Surrogate-model predictions

{"compound": "monoclinic HfO2", "space_group": "P21/c", "system": "In on Hf's site next to interstitial vanadium (V, which isn't a vacancy)", "method": "ML-estimated HSE06 hybrid DFT", "binding energy Eb (positive if bound) for In_Hf^{-} + vanadium_i^{0} ⇌ (In_Hf–vanadium_i)^{-} [eV]": 0.29}